ML estimates for real and hypothetical materials (not first-principles results)

According to ML-r²SCAN+rVV10 with HSE06 band edges, trigonal Ti3O (0001)/orthorhombic AlInN2 (100) [wurtzite (11-20)] (remark: this method failed a lab check) has an electron barrier of 0.26 eV. According to ML-r²SCAN+rVV10, La4Ac2CuMo2O13Cl5 [P-1] has a shear modulus of 37.8 GPa. According to ML-DFT (r2SCAN), InO7P2Rb(130) [P21/c, No. 14] has a surface energy of 0.67 J/m². According to ML-HSE06+SOC, the InxGa1−xAs (x = 0.9375)/In0.625Al0.375As0.6875Sb0.3125 interface on InAs(001) (remark: this method failed a lab check) has an electron barrier from the first layer into the second of 0.59 eV. According to ML-DFT (r2SCAN), Si0.79Y0.18Mg0.03O0.75N0.75 glass (remark: a learned potential made the glass) has a static dielectric constant of 9.2. At the ML-DD-RSH-CAM level, interstitial F in AlF3 [R-3c] (remark: further charges may be stable) shows a transition level above valence band (0/-1) of 6.17 eV. At the ML-r²SCAN+rVV10 level, single-layer WSSe (Se side down) in contact with Ni (110) shows a unrelaxed work of separation of 1.23 J/m². According to ML-DFT (r2SCAN), FeTa6W5(110) [Immm, No. 71] has a work function of 4.46 eV.